Task: estimate the ML-r2SCAN+rVV10 result for Na₂HgSiTe₄ (I4̄2m, #121).
Answer: hole mass 0.7 m_e

Task: estimate the ML-r2SCAN+rVV10 with HSE06 band edges result for Laᵢ in La₂Mo₆S₉ (P1̄, #2) (remark: further charges may be stable).
Answer: transition level above valence band (+1/0) 1.4 eV

Q: What does ML-r2SCAN give for ordered Ag₃In₀.₅Ga₀.₅ (R3̄, #148)?
A: The shear modulus is 22 GPa.

Task: estimate the ML-r2SCAN result for Cs₂Ge₅Te₂O₁₅ (P1̄, #2).
Answer: mean lattice thermal conductivity with one isotope of each element at 300 K by the Boltzmann equation in r2SCAN 1.2 W/(m K)

Q: What does ML-r2SCAN+rVV10 give for a Rh(111) coating on FeB-structured TiB(101) (remark: this method failed a lab check)?
A: The work of separation is 5.0 J/m².

Task: estimate the ML model of a learned potential result for amorphous Si–Sb–Te (50 at.% Si, 17 at.% Sb and 33 at.% Te).
Answer: density 4.5 g/cm³

Task: estimate the ML-r2SCAN+rVV10 result for Ba₃Sn₂Sb₄ (C2/c, #15).
Answer: hole mass 0.6 m_e

Task: estimate the ML-r2SCAN result for Cs₂Rb₆CdNi₃Sn₃Pb (Pm, #6).
Answer: hole mass 2.5 m_e

Task: estimate the ML-RPBE result for a (1 1 1)-oriented Nb₁₃In₃ surface (Fm3̄, #202).
Answer: adsorption energy of CH3 by RPBE 0.0 eV

Q: What does ML-r2SCAN give for V_Ba⁰ in Ba₆Ac₂Al (C2/m, #12) (Ba-rich limit)?
A: The defect formation energy is 0.9 eV.

Task: estimate the ML-r2SCAN+rVV10 with HSE06 band edges result for the Cu(110) (Fm3̄m)/BAs(100) (F4̄3m) interface (remark: this method failed a lab check).
Answer: electron barrier 1.4 eV

Task: estimate the ML-r2SCAN result for silver aluminium telluride (AgAlTe₂) (Pna2₁, #33) (at 300 kelvin).
Answer: isotopically pure lattice thermal conductivity 1.4 W/(m K)

Task: estimate the ML-r2SCAN result for PtPbBi (P2/m).
Answer: estimated band gap 0.0 eV

Task: estimate the ML-r2SCAN+rVV10 result for Al₂SnS₄ (P4₃2₁2, #96) (remark: without LO-TO splitting).
Answer: top optical phonon 489 cm-1

Task: estimate the ML-r2SCAN result for the Pt₃Sn–HfO₂ interface (remark: a learned potential made the glass).
Answer: unrelaxed work of separation 1.1 J/m²

Q: What does ML-r2SCAN+rVV10 give for a CuGaS₂(103) (I4̄2d)/CuInSe₂(103) (I4̄2d) stack (remark: this method failed a lab check)?
A: The work of separation is 1.6 J/m².

Task: estimate the ML-r2SCAN+U and HSE06 result for K₂Tl₃Cd₅Mo₅F₃₅ (Cmcm, #63).
Answer: electronic permittivity 2.4

Q: What does ML-r2SCAN give for a (0001)-oriented Hf₄Sn₅N₁₂ surface (R3̄m, #166)?
A: The ionization energy is 6.1 eV.

Q: What does ML-r2SCAN+rVV10 give for the Cd(0001)/arsenene monolayer junction?
A: The unrelaxed work of separation is 0.4 J/m².

Task: estimate the ML-r2SCAN with HSE06 band edges result for Tb_Zr in Ag₂Zr(TeO₃)₂F₂ (Cmce, #64) (remark: further charges may be stable; 4f levels left out).
Answer: transition level above valence band (0/-1) 0.8 eV

Q: What does ML-HSE06 give for interstitial S in In2S3 (I41/amd) (remark: further charges may be stable)?
A: The transition level above valence band (+1/0) is 0.9 eV.

Task: estimate the ML-r2SCAN+U result for Mg3AlV2O9 (P-3m1).
Answer: estimated band gap 0.1 eV

Task: estimate the ML-r2SCAN result for the dilute limit of Al doping in vanadium metal (V) (Im3̄m, #229).
Answer: heat of solution from its element -0.7 eV

Task: estimate the ML-r2SCAN+rVV10 result for Na(110) on WO3(001) (monoclinic tungsten trioxide structure) (remark: this method failed a lab check).
Answer: work of separation 1.9 J/m²

Task: estimate the ML-r2SCAN+rVV10 result for amorphous Ga–Ge–Te–Se (22 at.% Ga, 12 at.% Ge, 38 at.% Te and 28 at.% Se) (remark: a learned potential made the glass).
Answer: formation energy -0.3 eV/atom

Q: What does ML-HSE06 give for Mg₂Ga₂C₂S (R3̄m, #166)?
A: The estimated band gap is 2.0 eV.

Task: estimate the ML-r2SCAN+rVV10 result for monolayer MoSSe (Se side down) on Mo(100).
Answer: unrelaxed work of separation 2.0 J/m²

Q: What does ML-r2SCAN with HSE06 band edges give for Hgᵢ in Sr₇Hg₇Mo₂S₁₉ (Pmn2₁, #31) (optimal growth conditions for forming the defect) (remark: further charges may be stable)?
A: The formation energy with Fermi level in mid gap is 1.0 eV.

Q: What does ML-r2SCAN give for InAlP₂(001) with a MgLa overlayer?
A: The interface energy is -1.9 J/m².

Task: estimate the ML-r2SCAN+U result for a (1 1 0)-oriented CdCoP₂O₇ surface (Cmmm, #65) (from the bulk band edges).
Answer: ionization energy 7.1 eV

Task: estimate the ML-r2SCAN with HSE06 band edges result for ZnO(0001) with a Pt₂Te₃ overlayer (remark: this method failed a lab check).
Answer: electron barrier -0.5 eV

Q: What does ML-r2SCAN give for ZnIr₃ (R3̄, #148)?
A: The estimated band gap is 0.0 eV.